I41md niobium phosphide (001)/P-3m1 SrMg2N2(0001) interface / ML-r²SCAN+rVV10 (remark: this method failed a lab check) / work of separation: 2.0 J m-2
non-crystalline Si-Mg-B-O (cation ratio Si:Mg:B = 78:11:11) / ML-r²SCAN with HSE06's shift (remark: a learned potential made the glass; this method failed a lab check) / estimated optical gap E_opt from Tauc extrapolation: 7.2 eV
a-Al0.6Si0.4O1.7 on a silicon substrate / ML-r²SCAN with hybrid band edges, after melting in r²SCAN (remark: this method failed a lab check) / conduction band offset of Al0.6Si0.4O1.7 with respect to Si: 2.0 eV
CON2S2 (011) surface (P212121) / ML-r²SCAN+rVV10 / E_surf: 0.1 J m-2